Estimates, from a fitted model

Columns: ML-estimated elastic constant C11 [GPa]; ML-estimated mean atomic volume [Å³]; ML-estimated T_m [K]; ML-estimated thermal conductivity [W/(cm K)]; ML-estimated formation enthalpy [eV per atom]
lithium aluminum disulfide (LiAlS₂): 71, 19.69, 1498, 0.104, -1.50
Tc₂Yb₂O₇: 330, 11.67, 2030, 0.0427, -2.62
In₄Al₃Sb₇: 80, 31.5, 932, 0.053, -0.21
Co₂GaS₅Sc: 120, 18.09, 1414, 0.0254, -1.07
SmAs₁₂Ru₄: 230, 18.02, 1530, 0.0318, -0.48
PbMg₀.₂Nb₀.₈O₃: 150, 13.63, 1408, 0.0122, -2.29
europium pyrosilicate (Eu₂Si₂O₇): 230, 12.97, 1901, 0.0499, -3.37
Re₀.₉₅Os₀.₀₅: 606, 14.64, 3270, 0.399, -0.06
W₃Na₂Ba₅O₁₅ (P6₃mc): 170, 14.53, 1853, 0.0183, -2.83
Mn0.8Fe0.2: 160, 12.32, 1395, 0.097, -0.04
Hg₃Be₆Ge₃SO₁₈: 190, 11.41, 1287, 0.0298, -2.03
VYS₄ (I4₁/amd): 100, 22.3, 1493, 0.0344, -1.42
PtSnNb: 240, 18.81, 1654, 0.052, -0.49
Tl₂BaB₂S₇: 44, 23.4, 866, 0.0067, -0.75
CoSb₂Pb₃O₉: 160, 13.47, 1452, 0.0171, -1.44
Sc2.925Ca0.0405Ba0.0405Mg0.069Y1.9Ge3O12: 240, 12.64, 1871, 0.0372, -3.15
LiCr0.36Mn1.64O4: 170, 10.07, 1492, 0.0304, -2.12
Ag₀.₉₉Au₀.₀₁: 130, 17.05, 1219, 4.18, 0.00
Nd₂Ce: 45, 34.2, 1122, 0.087, -0.05
CdPt: 230, 16.60, 1547, 1.56, -0.38
TlK₅O₄: 63, 20.6, 1064, 0.0180, -1.33
La₂Ba₃Ge₃O₁₂ (Ia3̄d): 150, 15.92, 1920, 0.0212, -2.94
Co₀.₀₃Ir₀.₉₇O₂: 360, 10.61, 1801, 0.81, -0.86
TiTe₂O₈: 210, 11.97, 1289, 0.058, -1.63
Ti₀.₂₄V₀.₇₆ (Im3̄m): 180, 14.67, 1858, 0.181, -0.04
NiCd₆BaGe₄: 100, 21.7, 917, 0.158, -0.19
In₆BeSe₁₀: 53, 27.0, 1223, 0.0143, -0.67
IrCeB: 200, 16.72, 1761, 0.0369, -0.76
GaYP₂: 120, 21.8, 1554, 0.053, -1.02
Ti₀.₉Co₀.₁O: 350, 10.57, 2099, 0.0407, -2.71
Mg0.97Pb0.03: 61, 23.3, 838, 0.68, -0.02
La₁.₉₉Ho₀.₀₁C₃.₀₂₅: 150, 17.06, 1942, 0.0304, -0.33